Properties predicted by machine learning:

Calculations on CsTaCl₂F₄ (space group P4₂/mcm) with ML-r²SCAN yield a r²SCAN bandgap excluding SOC of 4.89 eV.
Calculations on Fr₂K₂Ag₂H₃Br₃ (space group P1̄) with ML-r²SCAN yield a r²SCAN bandgap excluding SOC of 2.97 eV.